Neural-network predictions (not first-principles results).

Y5Ge3(10-10)/Mg2NF(101) | ML-r2SCAN+rVV10 with HSE06 band edges (remark: this method failed a lab check) | Schottky barrier Φn: 1.1 eV
R-3m PdCoO2(0001) on P21/c ZrO2(110) | ML-r2SCAN+rVV10 with HSE06 band edges (remark: this method failed a lab check) | Schottky barrier Φn: 1.8 eV